Learned estimates of DFT results for possibly hypothetical materials (not first-principles results).

formula & space group & functional & min(E$_{non}$-FM) − E$_{FM}$ [meV per magnetic atom] \\
\hline
NaMn$_6$O$_9$ & P$\bar{6}$2m & ML-r2SCAN & -35 \\
YPuNb5InCo4 & P-6 & ML-r2SCAN & -14 \\
Hf$_2$MgIr & P4/mmm & ML-r2SCAN & -1 \\
GdCo$_4$Ge & Cmmm & ML-r2SCAN & -66 \\